In place of calculations or measurements, all entries below give a machine-learned model's estimate of what the named method would yield. Some random noise has been added.

For interstitial Ru complexed with interstitial Cu (Ruᵢ–Cuᵢ) in fluorite CeO₂, we find the ML-predicted HSE06 binding energy E_b (neutral pair from neutral constituents, positive = bound) to be 0.68 eV.
In ML-predicted r2SCAN, the bulk-to-interface segregation energy associated with triiron silicide on SiGe (110) with substitutional selenium on the Si site at the interface (remark: an idealized interface) is -2.05 eV.
The value we adopt for the ML-predicted HSE06 Eb (neutral pair from neutral constituents, positive = bound) of an As–N defect pair (As_Si–N_Ge) in zinc-blende Si0.5Ge0.5 (No. 216, an ordered alloy) is 1.8 eV.
If you need the binding energy Eb (neutral defects, energy released on pairing) for gold at an interstitial site paired with iron at an interstitial site (Au_i–Fe_i) in Ge (germanium), ML-predicted HSE06 gives 0.8 eV.
In the case of interstitial Al next to interstitial Mo in diamond-cubic Ge (Fd-3m), the binding energy (positive if they attract) (between neutral defects) from ML-predicted HSE06 is 1.14 eV.
Evaluating the binding energy E_b for neutral defects (> 0 is attractive) for a vanadium interstitial defect neighboring a hydrogen interstitial defect in B4 ZnO with ML-predicted HSE06 gives 1.57 eV.
In the ML-predicted HSE06 description of the Bi-H pair (Bi$_\text{Si}$–H$_\text{i}$) in Si-I, the E$_b$ for neutral pair from neutral constituents (positive = bound) is about 0.4 eV.
In this work, the Eb for neutral pair from neutral constituents (energy cost of separating the pair) for the Bi_Si–F_i complex in quartz (silicon(IV) oxide) (No. 154) at the ML-predicted HSE06 level is about 5.6 eV.
